A fitted model's guesses for real and hypothetical materials.

Y8RuCu2 [C2/m, No. 12] / ML-r2SCAN meta-GGA / states at Fermi level with spin-orbit coupling 0.68 per eV per atom
Y2Hf2O5Se2 [I4/mmm, No. 139], H interstitial, at the defect's most favorable μ limit / ML-r²SCAN with HSE06 band edges (remark: further charges may be stable) / formation energy with Fermi level at valence band top (charge +1) 0.63 eV
Pt4Al11 [R3m, No. 160] / ML-r2SCAN meta-GGA / lowest plasmon 18.7 eV
Y2CoCu3Ge4 [P-4m2, No. 115] / ML-r2SCAN meta-GGA / log moment slope with log volume 1.31